formula; method; electron barrier height [eV]
Pt(001)/cuprite-type Cu2O(111) stack; ML-r2SCAN+rVV10 with HSE06 band edges; 1.2
Pt(001)/β-YF3-type YF3(001) stack; ML-r2SCAN+rVV10 with HSE06 band edges; 5.4
Ru(0001)/TiO2-terminated cubic perovskite-type BaTiO3(001) stack; ML-r2SCAN+rVV10 with HSE06 band edges; 0.2
Cu3Au(111)/rock salt-type SrO(001) stack; ML-r2SCAN+rVV10 with HSE06 band edges; 2.6